Surrogate-model predictions

When A15 Nb3Au (110)/tetragonal TaP (103) is calculated with ML-r²SCAN+rVV10, the work of separation per unit area is 4.09 J m⁻².
When tetragonal Hf2Ge (101)/trigonal ZrS2 (0001) is calculated with ML-r²SCAN+rVV10 (remark: this method failed a lab check: work of separation), the work of separation per unit area is 1.24 J m⁻².